Estimates for ideal, clean interfaces

Q: What does estimated r²SCAN+rVV10 give for cubic titanium carbide (100) on top of tetragonal hafnium dihydride (101)?
A: The work of separation is 2.56 J/m².

Task: estimate the estimated r²SCAN+rVV10 result for kagome CoSn (0001) on top of cubic LaRh2 (111).
Answer: work of separation 3.35 J/m²